A fitted model's guesses for materials that may not exist (not simulated directly)

When Mg6ZrO8 [Fm-3m] is calculated with ML-HSE06, the electronic permittivity is 3.1.
We ran ML-r2SCAN+rVV10 with HSE06 band edges on Fm-3m NbN(100) on C2/m Al2O3(100) (remark: this method failed a lab check) and found that its electron barrier is 1.7 eV.
When a HfTl/a-Al2O3 stack, with 2 O/nm² at the interface is calculated with ML-r2SCAN (remark: a learned potential made the glass), the unrelaxed work of separation is 2.0 J/m².
When CCo2SnY2 (010) [Immm, no. 71] is calculated with an ML model of the study of adsorption in HSE06 (starting from r2SCAN's structures), the adsorption energy of CO by HSE06 is -2.2 eV.
We ran ML-r2SCAN on amorphous Ni47Ta45B8 (remark: a learned potential made the glass) and found that its density is 13.5 g/cm³.
When Ca3Se4Sn [P4/mmm, no. 123] is calculated with ML-evGW0, the predicted band gap is 1.1 eV.
When Y3Si on amorphous Al2O3 is calculated with ML-r2SCAN (remark: a learned potential made the glass), the unrelaxed work of separation is 3.6 J/m².
When the Zr5Ge3/GaSb(110) interface is calculated with ML-r2SCAN, the interface energy is 0.6 J/m².